Estimates, from a fitted model

# ML-estimated elastic constant c44 [GPa]; ML-estimated formation enthalpy [eV atom⁻¹]; ML-estimated Debye temperature [K]; ML-estimated atomic volume Ω [Å³]
BaNaF3, 29, -3.71, 350, 15.6
Rh₃B, 79, -0.23, 370, 11.9
Sr₃Zr₂Rh₂, 12, -0.35, 180, 29
Ca₀.₁Sn₀.₉O₂, 90, -2.08, 530, 12.0
Co₀.₀₃Pt₀.₉₇, 90, 0.03, 240, 15.0
TiSi₀.₄₉₂₅B₁.₄₇₇₅, 180, -0.88, 950, 10.2
Na3Tb3RuBr3Cl12, 9, -2.05, 180, 27
YGa₁.₉Al₀.₁, 58, -0.70, 330, 21
P₂S₃O₁₂, 11, -1.65, 310, 13.6
hexagonal MgAs [P6₃/mmc, #194], 25, -0.59, 320, 22
SbS, 24, -0.27, 200, 25
KCdC₂Br₂F₉, 5.6, -1.94, 170, 17.8
Al5SnB2, 36, -0.08, 450, 15.2
Pr₅GaNi₂, 18, -0.37, 170, 26
Ti₀.₇Ni₁.₃, 90, -0.37, 430, 12.5
CoAg₄, 46, 0.17, 230, 16.2
selenium hexafluoride (SeF₆), 2.5, -1.62, 150, 14.8
K₂LiBiCl₆, 10, -1.70, 190, 28
NaN0.66As2.34, 14, -0.15, 230, 22
CaCo, 12, 0.02, 240, 25
TiN₀.₉₅O₀.₀₅, 170, -1.81, 840, 9.6
Mo₃Sb₂.₃₈C₄.₆₂, 55, 0.08, 400, 13.9
MnCo₀.₈₆₄₉Cl₀.₀₉₆₁, 110, -0.23, 420, 12.6
Ni54Cu23In23, 73, -0.15, 320, 13.0
CoC, 120, 0.11, 630, 8.2
NiMg₀.₁Ta₀.₉O₃, 90, -2.39, 470, 10.7
Sc₆MoO₁₂, 90, -3.49, 590, 11.5
TbPt₂B, 55, -0.94, 250, 15.9
VFeDyO5, 64, -2.75, 460, 12.1
Sc₃Cu₄Si₂, 80, -0.61, 460, 15.3
Pb0.85In0.15Te, 14, -0.36, 160, 33
MgP2, 28, -0.53, 410, 22